Estimated by a model fitted to DFT

crystal; functional; W_sep [J/m²]
Pm-3m BaSnO3(110)/F-43m ScNiSb(110) stack; ML-predicted r²SCAN+rVV10; 2.56
Pnma BaI2(100)/I4/mmm Ba2ZrS4(001) stack; ML-predicted r²SCAN+rVV10; 0.38
P6/mmm NbAu2(10-10)/Fm-3m Ir2P(110) stack; ML-predicted r²SCAN+rVV10; 4.43
R-3c NaNO3(10-14)/Fm-3m CaO(100) stack; ML-predicted r²SCAN+rVV10; 0.35